ML-r²SCAN+rVV10 with HSE06 band edges gives the point defect V_{Ca} in ZnCa₂Se₃ [Cc] (in the growth regime where the defect forms most readily) (remark: further charges may be stable) a formation energy with Fermi level at valence band top (charge 0) of 2.05 eV.

ML-r²SCAN with HSE06 band edges gives As on Si's site in Cu2SiS3 [Cmc21] (in the growth that favours it most) (remark: further charges may be stable) a formation energy with Fermi level at valence band top (charge 0) of 1.82 eV.

ML-r²SCAN with HSE06 band edges predicts that the point defect Sn_{As} in SnHgAs₂ [I-42d] (in the growth regime where the defect forms most readily) (remark: further charges may be stable) has a formation energy with Fermi level at valence band top (charge 0) of 0.85 eV.

ML-r²SCAN with HSE06 band edges gives the point defect Cl_{O} in strontium selenite [P2₁/m] (in the growth regime where the defect forms most readily) (remark: further charges may be stable) a formation energy with Fermi level at valence band top (charge 0) of 2.40 eV.

ML-r²SCAN with HSE06 band edges gives the point defect H_{O} in hafnium(IV) oxide [Pbca] (in the growth regime where the defect forms most readily) (remark: further charges may be stable) a formation energy with Fermi level at valence band top (charge 0) of 1.89 eV.

ML-r²SCAN with HSE06 band edges gives the point defect As_{S} in NdPS [Pnma] (in the growth regime where the defect forms most readily) (remark: further charges may be stable) a formation energy with Fermi level at valence band top (charge 0) of 1.35 eV.

ML-r²SCAN with HSE06 band edges predicts that the point defect Cr_{Sc} in scandium oxysulphide [P6₃/mmc] (in the growth regime where the defect forms most readily) (remark: further charges may be stable) has a formation energy with Fermi level at valence band top (charge 0) of 1.63 eV.

ML-r²SCAN with HSE06 band edges predicts that the point defect Er_{Tb} in CuTb₃SiSe₇ [P6₃] (in the growth regime where the defect forms most readily) (remark: further charges may be stable) has a formation energy with Fermi level at valence band top (charge 0) of 0.08 eV.

ML-r²SCAN with HSE06 band edges predicts that the point defect Hᵢ in Cd₂Zn₂Th₂S₉ [I-42m] (in the growth regime where the defect forms most readily) (remark: further charges may be stable) has a formation energy with Fermi level at valence band top (charge 0) of 1.73 eV.

ML-r²SCAN with HSE06 band edges predicts that the point defect V_{Zr} in Sn₂ZrCu₂S₅ [C2/m] (in the growth regime where the defect forms most readily) (remark: further charges may be stable) has a formation energy with Fermi level at valence band top (charge 0) of 2.27 eV.

ML-r²SCAN with HSE06 band edges gives the point defect F_{Se} in Be₂TeSe [I-42d] (in the growth regime where the defect forms most readily) (remark: further charges may be stable) a formation energy with Fermi level at valence band top (charge 0) of 2.99 eV.

ML-r²SCAN with HSE06 band edges gives N on O's site in BaAl2(P2O7)2 [P-1] (in the growth that favours it most) (remark: further charges may be stable) a formation energy with Fermi level at valence band top (charge 0) of 2.62 eV.